Machine-learning estimates, not calculations

Q: What does ML-estimated r2SCAN+rVV10 give for Fm-3m LuS(100) on F-43m AlP(110) (remark: this method failed a lab check: work of separation)?
A: The interfacial work of separation is 1.14 J/m².

Task: estimate the ML-estimated r2SCAN+rVV10 result for I4/mcm Zr2Ni(101) on R-3m KPrO2(10-14) (remark: this method failed a lab check: work of separation).
Answer: interfacial work of separation 1.13 J/m²

Task: estimate the ML-estimated r2SCAN+rVV10 result for a film of CoSi$_{2}$(110) on Gd$_{2}$O$_{3}$(110) (remark: this method failed a lab check: work of separation).
Answer: interfacial work of separation 1.55 J/m²

Task: estimate the ML-estimated r2SCAN+rVV10 result for a film of WC(10$\bar{1}$1) on ZrPtGe(100).
Answer: interfacial work of separation 4.64 J/m²

Q: What does ML-estimated r2SCAN+rVV10 give for a film of Y$_{4}$C$_{5}$(110) on rhombohedral InSe(0001) (remark: this method failed a lab check: work of separation)?
A: The interfacial work of separation is 0.89 J/m².

Q: What does ML-estimated r2SCAN+rVV10 give for R-3c Al2O3(0001) on R-3m TlBiS2(0001)?
A: The interfacial work of separation is 0.56 J/m².

Task: estimate the ML-estimated r2SCAN+rVV10 result for a film of Ti$_{3}$Al(0001) on FePt(001).
Answer: interfacial work of separation 5.13 J/m²

Q: What does ML-estimated r2SCAN+rVV10 give for a film of RhSi(110) on Tc(0001)?
A: The interfacial work of separation is 3.95 J/m².

Task: estimate the ML-estimated r2SCAN+rVV10 result for Fm-3m HoTe(100) on P42/mnm TaO2(100).
Answer: interfacial work of separation 1.13 J/m²

Task: estimate the ML-estimated r2SCAN+rVV10 result for a film of cubic La(100) on TaSb$_{2}$(10$\bar{1}$).
Answer: interfacial work of separation 2.49 J/m²

Q: What does ML-estimated r2SCAN+rVV10 give for a film of ThN(100) on LiCl(100) (remark: this method failed a lab check: work of separation)?
A: The interfacial work of separation is 1.09 J/m².

Q: What does ML-estimated r2SCAN+rVV10 give for a film of CaZn$_{2}$As$_{2}$(10$\bar{1}$1) on CaI$_{2}$(0001)?
A: The interfacial work of separation is 0.22 J/m².

Task: estimate the ML-estimated r2SCAN+rVV10 result for a film of K$_{2}$O(111) on Th$_{2}$N$_{2}$Te(101).
Answer: interfacial work of separation 1.32 J/m²

Task: estimate the ML-estimated r2SCAN+rVV10 result for Fd-3m Si(111) on R-3m RbHoO2(10-11).
Answer: interfacial work of separation 1.27 J/m²

Q: What does ML-estimated r2SCAN+rVV10 give for the Zn(0001)/TiB(210) interface (remark: this method has passed no lab check, and failed one on pairs that react)?
A: The interfacial work of separation is 2.64 J/m².

Task: estimate the ML-estimated r2SCAN+rVV10 result for Ni(001) on ZnGa2O4(001) (spinel structure) (remark: this method failed a lab check: a work of adhesion's change between two substrates).
Answer: interfacial work of separation 1.73 J/m²

Task: estimate the ML-estimated r2SCAN+rVV10 result for a film of NaHoS$_{2}$(10$\bar{1}$4) on BaSnO$_{3}$(100).
Answer: interfacial work of separation 1.88 J/m²

Task: estimate the ML-estimated r2SCAN+rVV10 result for a film of LaMg$_{2}$(111) on NiSb(10$\bar{1}$0).
Answer: interfacial work of separation 2.32 J/m²

Task: estimate the ML-estimated r2SCAN+rVV10 result for a film of LaPb$_{3}$(110) on BaZrN$_{2}$(001) (remark: this method failed a lab check: work of separation).
Answer: interfacial work of separation 0.76 J/m²

Q: What does ML-estimated r2SCAN+rVV10 give for a film of Li$_{2}$O(111) on CaO$_{2}$(001)?
A: The interfacial work of separation is 0.44 J/m².

Q: What does ML-estimated r2SCAN+rVV10 give for a film of ScPd$_{3}$(100) on AlInAs$_{2}$(100) [zincblende (110)] (remark: this method failed a lab check: work of separation)?
A: The interfacial work of separation is 2.34 J/m².

Q: What does ML-estimated r2SCAN+rVV10 give for a film of Nb(110) on SrSi$_{6}$N$_{8}$(110) (remark: this method failed a lab check: work of separation)?
A: The interfacial work of separation is 3.69 J/m².

Task: estimate the ML-estimated r2SCAN+rVV10 result for Pm-3m ScAl3(110) on Pm-3m HoRh(111).
Answer: interfacial work of separation 3.53 J/m²

Q: What does ML-estimated r2SCAN+rVV10 give for a film of TaB$_{2}$(10$\bar{1}$1) on CaBr$_{2}$(110) (remark: this method failed a lab check: work of separation)?
A: The interfacial work of separation is 0.38 J/m².